Machine-learning estimates, not calculations

{"formula": "I4/mcm Zr2Si(101) on Fm-3m CaF2(110)", "xc": "surrogate r2SCAN+rVV10", "remark": "this method failed a lab check: work of separation", "work of interfacial separation [J/m²]": 1}